Neural-network predictions for possibly hypothetical materials (not first-principles results).

melt-quenched amorphous Ta2O5–Al2O3–TiO2 (67.6 mol% Ta2O5, 22.9 mol% Al2O3, 9.5 mol% TiO2) by ML-r2SCAN+rVV10 (remark: a learned potential made the glass) -> energy of formation ΔEf -3.1 eV per atom
In0.625Ga0.375As0.9375P0.0625/In0.125Al0.75Ga0.125As0.625Sb0.375 on InAs(001) by ML-HSE06+SOC (remark: this method failed a lab check) -> valence-band edge of the first layer above that of the second layer 0.0 eV
CaSnGe (No. 63), (131) slab by ML-r2SCAN -> E_vac − EF 3.7 eV
Rh3Al2S (I4/mmm) by ML-r2SCAN -> enthalpy of formation -0.8 eV per atom